Estimates for ideal, clean interfaces

{"compound": "orthorhombic Ru2Si(001)/cubic BaZrO3(100) interface", "method": "ML-estimated r²SCAN+rVV10", "remark": "this method failed a lab check: work of separation", "interface separation energy [J/m^2]": 1.54}
{"compound": "Pnma IrGe(001) on F-43m CuBr(110)", "method": "ML-estimated r²SCAN+rVV10", "remark": "this method failed a lab check: work of separation", "interface separation energy [J/m^2]": 0.97}
{"compound": "cubic Sc3InN(100)/cubic RuAl(100) interface", "method": "ML-estimated r²SCAN+rVV10", "interface separation energy [J/m^2]": 4.28}
{"compound": "P-1 Te3SeO8(001) on C2/m ZnV2O6(001)", "method": "ML-estimated r²SCAN+rVV10", "interface separation energy [J/m^2]": 0.55}